a-Al₀.₅₈Ga₀.₄₂O₁.₅
functional: ML-r²SCAN
remark: a learned potential made the glass
estimated electronic gap counting tail states: 3.59 eV

a-Si₀.₅₈La₀.₂₈Al₀.₁₄O₁.₇₉
functional: ML-HSE
remark: a learned potential made the glass
estimated electronic gap counting tail states: 5.75 eV

a-Si₀.₂₇Sb₀.₂₃Te₀.₄₂Se₀.₀₈
functional: ML-HSE
remark: a learned potential made the glass
estimated Eg (without band tails): 1.58 eV

amorphous Ga13Si5Te66S16
functional: ML-HSE
remark: a learned potential made the glass
estimated Eg (without band tails): 1.38 eV

a-Ge₀.₀₆As₀.₁₇Te₀.₇₇
functional: ML-r2SCAN+D3
remark: a learned potential made the glass
estimated Eg (without band tails): 0.93 eV

amorphous Si64Al24Ta12 oxide
functional: ML-HSE
remark: a learned potential made the glass
estimated electronic gap counting tail states: 5.15 eV

a-Si₀.₂₂Sb₀.₁₉Te₀.₅₉
functional: ML-r2SCAN+D3
remark: a learned potential made the glass
estimated Eg (without band tails): 1.26 eV

a-Ca₀.₁₂Ge₀.₁₁As₀.₂₃Se₀.₅₄
functional: ML-HSE
remark: a learned potential made the glass
estimated Eg (without band tails): 2.39 eV

a-Si₀.₃₄Ta₀.₂₈Al₀.₂₂Ti₀.₁₆O₂.₀₃
functional: ML-r²SCAN
remark: a learned potential made the glass
estimated electronic gap counting tail states: 3.27 eV

a-AlSiSrOxNy (Al:Si:Sr = 45:39:16, O:N = 91:9)
functional: ML-HSE
remark: a learned potential made the glass
estimated electronic gap counting tail states: 4.68 eV

a-Al₀.₆₃Si₀.₁₈Mg₀.₁₂Ti₀.₀₇O₁.₅₆₅
functional: ML-r²SCAN
remark: a learned potential made the glass
estimated electronic gap counting tail states: 3.30 eV

amorphous S51Ta37Al12 oxide
functional: ML-HSE
remark: a learned potential made the glass
estimated electronic gap counting tail states: 4.71 eV

amorphous Si68Ti25Al7 oxynitride with 26% N
functional: ML-HSE
remark: a learned potential made the glass
estimated electronic gap counting tail states: 3.16 eV

amorphous Al94Ti6 oxide
functional: ML-HSE
remark: a learned potential made the glass
estimated electronic gap counting tail states: 4.57 eV

amorphous Sb40Ge14Si6Te36S4
functional: ML-r2SCAN+D3
remark: a learned potential made the glass
estimated Eg (without band tails): 1.02 eV

a-Ge₀.₁₁Si₀.₁₆Sb₀.₁₄Se₀.₃₁S₀.₂₈
functional: ML-r2SCAN+D3
remark: a learned potential made the glass
estimated Eg (without band tails): 1.92 eV

a-SiTaOxNy (Si:Ta = 60:40, O:N = 82:18)
functional: ML-HSE
remark: a learned potential made the glass
estimated electronic gap counting tail states: 3.65 eV

amorphous As41Al5S54
functional: ML-r2SCAN+D3
remark: a learned potential made the glass
estimated Eg (without band tails): 1.93 eV

amorphous Si23Se60S17
functional: ML-HSE
remark: a learned potential made the glass
estimated Eg (without band tails): 2.81 eV

amorphous Al40Ge37Mg19Ti4 oxide
functional: ML-HSE
remark: a learned potential made the glass
estimated electronic gap counting tail states: 4.74 eV

a-Al₀.₀₇Ga₀.₀₄As₀.₁₇Se₀.₁S₀.₆₂
functional: ML-HSE
remark: a learned potential made the glass
estimated Eg (without band tails): 2.42 eV

amorphous Si71Al29 oxynitride with 35% N
functional: ML-HSE
remark: a learned potential made the glass
estimated electronic gap counting tail states: 4.66 eV

a-Ta₀.₆₄Si₀.₂₄Ti₀.₀₇Y₀.₀₅O₂.₂₉₅
functional: ML-r²SCAN
remark: a learned potential made the glass
estimated electronic gap counting tail states: 3.56 eV

amorphous Ga30Sb24Si22As24
functional: ML-HSE
remark: a learned potential made the glass
estimated Eg (without band tails): 1.72 eV